Machine-learning estimates, not calculations

estimated r2SCAN+rVV10 gives hexagonal Hf₂S(101̄2)/tetragonal NbTe₄(100) a W_sep of 2.43 J/m².

estimated r2SCAN+rVV10 predicts that Cmcm ZrSi2(010) on Pnnm NiSb2(010) has a W_sep of 2.15 J/m².

estimated r2SCAN+rVV10 gives orthorhombic NiGe(001)/hexagonal TiB₂(101̄1) a W_sep of 2.66 J/m².

estimated r2SCAN+rVV10 predicts that cubic Rb₂SnCl₆(110)/orthorhombic Sb₂Se₃(100) has a W_sep of 0.19 J/m².

estimated r2SCAN+rVV10 predicts that Ima2 Ca2Al2O5(010) on P42/mmc PtS(101) has a W_sep of 1.36 J/m².

estimated r2SCAN+rVV10 predicts that Na(110) on a Si₂N₂O(110) substrate (remark: this method failed its lab check) has a W_sep of 1.54 J/m².

estimated r2SCAN+rVV10 predicts that cubic Ta(100)/cubic Rh(111) has a W_sep of 5.67 J/m².

estimated r2SCAN+rVV10 gives cubic Ni₃Ge(111)/hexagonal Ti₂AlN(0001) a W_sep of 5.29 J/m².

estimated r2SCAN+rVV10 gives Pnma CoB(001) on Pnma Cs2S(100) (remark: this method failed a lab check: work of separation) a W_sep of 0.69 J/m².

estimated r2SCAN+rVV10 predicts that cubic Ti₃AlN(110)/orthorhombic RuGa₂(001) (remark: this method failed a lab check: work of separation) has a W_sep of 3.82 J/m².

estimated r2SCAN+rVV10 predicts that Im-3m Nb(110) on Pm-3n Nb3Ge(110) has a W_sep of 4.2 J/m².

estimated r2SCAN+rVV10 predicts that tetragonal IrO₂(110)/tetragonal ScVO₄(110) (remark: this method failed a lab check: work of separation) has a W_sep of 1.63 J/m².